MgTaPt₄Zn₂ (Amm2) by ML-r²SCAN → intraband plasma frequency 4.43 eV
RaSr₂(O₂)₃ (C2/c) by ML-r²SCAN → predicted bandgap 3.40 eV
Sc6Ga2Te9O3 (P-1), (012) surface, from the bulk band edges by ML-HSE06 → IP 5.42 eV
NaAlH₄ (P4₂/nmc), H-site vacancy (V_H) by ML-HSE06 (remark: further charges may be stable) → donor level (+/0) above E_v 3.29 eV
Ba₂PbTiO₆ (331) (Fm3̄m) by ML-r²SCAN → IP 5.62 eV
melt-quenched amorphous In₀.₇Ge₀.₁₇Ga₀.₁₃O₁.₅₈ by ML-r²SCAN+rVV10 (remark: a learned potential made the glass) → formation energy E_f -1.81 eV per atom
B₃C₃N₂ (P4̄m2) by ML-PBEsol → bulk resistivity at room temperature 8.2 uOhm cm
melt-quenched amorphous Nb₀.₃₉Si₀.₂₂Al₀.₂₃Hf₀.₁₆O₂.₀₈ by ML-r²SCAN+rVV10 (remark: a learned potential made the glass) → elastic modulus 86 GPa